At the ML-DFT-r2SCAN level, Cd in Al at 750 K shows a GB segregation free energy of -0.4 eV.

According to ML-DFT-PBEsol, the (100) surface plane of Nb3Al [Amm2] has an E_vac − EF of 4.3 eV.

At the ML-r²SCAN+U level, ZrV2O6 [Aea2] shows an effective mass of holes of 5 m_e.

At the ML-DFT-r2SCAN level, Ga–H glass (45 at.% Ga and 55 at.% H, ρ = 1.778 g/cm³) (remark: a learned potential made the glass) shows a static relative permittivity of 11.

At the ML-r²SCAN+rVV10 level, a neutral S vacancy in MgMn4S5 [I4/mmm] (μ_S at the S-rich limit) shows a defect formation energy of 3.9 eV.

According to ML-DFT-r2SCAN, Pr2Hf2O5S2 [I4/mmm] has an incompressibility of 133 GPa.

At the ML model of a learned potential level, amorphous As63Sr37 oxide shows a mass density ρm of 4.1 g/cm3.

At the ML-r²SCAN+rVV10 level, Cs2PtSe2 [Immm] (remark: without LO-TO splitting) shows a highest phonon wavenumber at q = 0 (without LO–TO splitting) of 217 cm^-1.

At the ML-r²SCAN on a learned potential's paths level, Sr vacancy diffusion in Sr3MgRu2O9 [P21/c] (ion charge: 2, path: the easiest) shows a barrier height for migration of 2.7 eV.

According to ML-DFT-r2SCAN, the amorphous ZrO2–NiBa interface (remark: a learned potential made the glass) has a rigid work of separation of 2.3 J/m^2.

At the ML model of a dielectric-dependent hybrid + spin-orbit coupling level, a La0.5Y0.5Al0.5Sc0.5O3/LaScO3 heterostructure, coherently strained to (001)-oriented SrTiO3 (remark: this method failed a lab check) shows a conduction band discontinuity ΔEc (positive if higher in the second layer) of -0.3 eV.

At the ML-HSE06 + spin-orbit coupling level, an AlxGa1−xAs (x = 0.0625)/InxGa1−xP (x = 0.625) heterostructure, coherently strained to (001)-oriented GaAs (remark: this method failed a lab check) shows a conduction band discontinuity ΔEc (positive if higher in the second layer) of 0.0 eV.

At the ML-DFT-r2SCAN level, the (101) surface of Sc2Ga [I4/mcm] shows an E_vac − EF of 3.3 eV.

According to ML-DFT-r2SCAN, Ba14U2Bi7Rh7N10 [R3m] has an estimated bandgap energy of 0.0 eV.

According to ML-DFT-r2SCAN, the interface between WGe2 and AlN(0001) has an interfacial energy per unit area (γ_int) of 2.4 J/m^2.

At the ML-r²SCAN+rVV10 level, TiYOx glass (Ti:Y = 61:39) (remark: a learned potential made the glass) shows a material density of 4.5 g/cm3.